Rough figures, taken from calculations and perturbed at random.

In the case of an interstitial copper atom at the interface of AlAs grown on (001)-oriented GaAs (impurity sheet density 1.56×10¹⁴ cm⁻²), the energy of an interstitial in bulk AlAs relative to the main interface site from approximate DFT-r2SCAN is 0.0 eV.
For the copper interstitial defect at the interface formed by GaP on the (001) face of silicon (impurity sheet density 1.69×10¹⁴ cm⁻²), we find the approximate DFT-HSE06 segregation energy from bulk GaP to be about -0.64 eV.
Approximate DFT-r2SCAN segregation energy relative to bulk germanium for Sb replacing Ge or Si at the interface between Ge and the Si(110) substrate (impurity sheet density 0.8×10¹⁴ cm⁻²): about 0.0 eV.
For Al on Si's site next to interstitial H in HfSiO4 (I41/amd), we find the approximate DFT-HSE06 pair binding energy for neutral defects (isolated defects minus complex) to be 6.8 eV.
We consider tin sitting on gallium or indium sites where the In<sub>0.25</sub>Ga<sub>0.75</sub>N layer meets the underlying GaN(0001) (impurity sheet density 2.85×10¹⁴ cm⁻²), for which the approximate DFT-HSE06 segregation energy from bulk In<sub>0.25</sub>Ga<sub>0.75</sub>N is about -0.01 eV.
The value we adopt for the approximate r2SCAN+rVV10 with HSE06 band edges VBM of the film relative to the substrate of Fm-3m HfO2(111) on R-3m Bi2Se3(0001) is -1.5 eV.
Evaluating the E<sub>seg</sub> at the most stable site for P dissolved in Cu at 500 K with approximate DFT-r2SCAN gives about -0.6 eV.
For K interstitial migration in wurtzite ZnO (+1 charge state), approximate DFT-r2SCAN gives the 3D migration energy E<sub>m</sub> (upper bound) as about 0.72 eV.
As for the N<sub>O</sub>–V<sub>Zn</sub> pair in ZnGaInO<sub>4</sub> (No. 10, alloy with ordered site occupancy) (remark: N_O–v_Zn(+2) can rearrange into a lower defect; the host may rearrange around N_O–v_Zn(+2); the host may rearrange around N_O–v_Zn(+1); N_O–v_Zn can rearrange into a lower defect), the (2+/+) level's depth below the conduction band minimum with approximate DFT-HSE06 comes out at 0.6 eV.
Evaluating the solute–vacancy binding energy E<sub>b</sub> (E<sub>b</sub> > 0 for attraction) for diffusion of Nb-site Ta via Nb vacancies in bcc Nb with approximate DFT-r2SCAN gives about 0.1 eV.
The dopant segregation energy referenced to the bulk that approximate HSE06 with spin–orbit coupling assigns to Ga_Ge at film site 17 of the a-Ti<sub>0.50</sub>(Si,Ge)0.50/Si<sub>0.5</sub>Ge<sub>0.5</sub> contact (wide sample 3, neighbors: 5 Ti, 1 Ge, 3 Si) is about -0.67 eV.
Using approximate DFT-r2SCAN, we find that the grain boundary segregation free energy for Si dissolved in Rh at 700 K is about -1.0 eV.
